Estimated by a model fitted to DFT

| Crystal | Theory | Remark | Result |
|---|---|---|---|
| WC(10-11) (P-6m2)/LaCuO2(01-12) (R-3m) interface | ML-estimated r²SCAN+rVV10 | this method failed a lab check: work of separation | work per unit area to separate the interface into two free surfaces 2.04 J/m² |
| GdSb(100) (Fm-3m)/OsAs2(101) (Pnnm) interface | ML-estimated r²SCAN+rVV10 | this method failed a lab check: work of separation | work per unit area to separate the interface into two free surfaces 2.02 J/m² |
| ZnWO4(110) (P2/c)/BaMg2P2(0001) (P-3m1) interface | ML-estimated r²SCAN+rVV10 | - | work per unit area to separate the interface into two free surfaces 1.22 J/m² |
| Ir(001)/monazite-type LaPO4(001) | ML-estimated r²SCAN+rVV10 | this method failed a lab check: a work of adhesion's change between two substrates | reversible work per unit area to separate the interface into two free surfaces 0.94 J/m² |
| Fm-3m PtSn2(111) on P63/mmc BN(0001) | ML-estimated r²SCAN+rVV10 | this method failed a lab check: work of separation | work per unit area to separate the interface into two free surfaces 0.28 J/m² |
| Pnma YF3(010) on F-43m AlSb(110) | ML-estimated r²SCAN+rVV10 | - | work per unit area to separate the interface into two free surfaces 0.5 J/m² |
| Y3Ge5(011) (Fdd2)/FeP2(101) (Pnnm) interface | ML-estimated r²SCAN+rVV10 | this method failed a lab check: work of separation | work per unit area to separate the interface into two free surfaces 2.36 J/m² |
| TiC(100) (Fm-3m)/Mo5Ge3(100) (I4/mcm) interface | ML-estimated r²SCAN+rVV10 | - | work per unit area to separate the interface into two free surfaces 1.91 J/m² |
| Pd(110) (Fm-3m)/Sr3Sn2O7(100) (Cmcm) interface | ML-estimated r²SCAN+rVV10 | this method failed a lab check: work of separation | work per unit area to separate the interface into two free surfaces 1.21 J/m² |
| K(110)/TaN-terminated TaN(0001) (ε-TaN type) | ML-estimated r²SCAN+rVV10 | this method has passed no lab check, and failed one on pairs that react | reversible work per unit area to separate the interface into two free surfaces 1.57 J/m² |
| Fe(110) (Im-3m)/Ba2BiSbO6(0001) (R-3) interface | ML-estimated r²SCAN+rVV10 | this method failed a lab check: work of separation | work per unit area to separate the interface into two free surfaces 0.61 J/m² |
| Rh(001)/Co-terminated FeSi-type CoSi(111) | ML-estimated r²SCAN+rVV10 | this method has passed no lab check, and failed one on pairs that react | reversible work per unit area to separate the interface into two free surfaces 4.6 J/m² |